Surrogate-model predictions

{"compound": "wurtzite GaN", "space_group": "P6_3mc", "system": "arsenic–fluorine defect pair (As_N–F_N)", "method": "ML-estimated HSE06", "binding energy of the complex for As_N× + F_N× → (As_N–F_N)× (positive = bound) [eV]": 0.84}
{"compound": "ferroelectric orthorhombic HfO2", "system": "cadmium–phosphorus defect pair (Cd_Hf–P_Hf)", "method": "ML-predicted HSE06", "binding energy of the complex for Cd_Hf′′ + P_Hf′ → (Cd_Hf–P_Hf)′′′ (positive = bound) [eV]": 0.15}